- Al0.125Ga0.875P0.5Sb0.5/Si0.15625Ge0.84375 on Ge(110): ML-HSE06 + spin-orbit coupling (remark: this method failed a lab check) VBO (Al0.125Ga0.875P0.5Sb0.5 − Si0.15625Ge0.84375) -0.15 eV
- orthorhombic BaCa3O4 (Cmmm, orthorhombic), point defect F_O: ML-hybrid DFT (HSE06) (remark: further charges may be stable) (1+/0) charge transition level above the VBM 4.31 eV
- monoclinic BaNiGa (C2/m, monoclinic): ML-r2SCAN+rVV10 formation energy -0.34 eV atom⁻¹
- orthorhombic CaAlBO4 (Pnma, orthorhombic), (010) surface plane: ML-DFT (PBEsol) ionisation energy 5.00 eV
- orthorhombic Y3PtZn3 (Imm2, orthorhombic), point defect V_Y^0, Y-rich limit: ML-DFT (r2SCAN) E_form 2.65 eV
- amorphous SiO2-La2O3-Al2O3 (18.1 mol% La2O3 and 16.1 mol% Al2O3, balance SiO2): an ML model of a learned potential mass per unit volume 3.60 g/cm3
- bilayer InSiS3: ML-r2SCAN+rVV10 (remark: this method failed a lab check) interlayer separation energy 0.242 J m-2
- monolayer Bi2Se3 on Ti2CCl2: ML-r2SCAN+rVV10 work of separation without relaxation 0.24 J m-2
- monoclinic Fe2Cu3Ga (C2, monoclinic): ML-DFT (r2SCAN) predicted Eg 0.00 eV
- amorphous Al2O3/La2O3-doped SiO2 (14.4 mol% Al2O3 and 5.4 mol% La2O3): an ML model of a learned potential mass per unit volume 2.69 g/cm3
- amorphous W46Hf29Zr25 oxide: ML-r2SCAN+rVV10 (remark: a learned potential made the glass) density (d) 6.40 g/cm3
- orthorhombic LiMgIn3P4 (I222, orthorhombic): ML-r2SCAN+rVV10 average electron effective mass 0.152 m₀